Machine-learning estimates, not calculations

The Nb_In–V_In complex, q = -2 in In2O3 (space group Ia-3) (bixbyite) was studied in ML-predicted r2SCAN, where its migration barrier equals 2.84 eV.
The 0 state of Mn atom at an interstitial site in germanium was studied in surrogate HSE06, where its long-range migration barrier equals 0.29 eV.
F_int(+1) in zinc-blende GaSb was studied in estimated r2SCAN, where its migration enthalpy equals 0.89 eV.
Migration of interstitial fluorine in GaP (space group F-43m) (zinc-blende, charge +1) was studied in ML-estimated r2SCAN, where its diffusion barrier equals 1.45 eV.